Surrogate-model predictions

When Fm-3m K2PdCl6(110) on Pnma Bi2S3(100) is calculated with ML-predicted r2SCAN+rVV10, the work of separation is 0.22 J/m². We ran ML-predicted r2SCAN+rVV10 on a magnesium fluoride (100)/Ba3P4(100) stack and found that its work of separation is 1.04 J/m².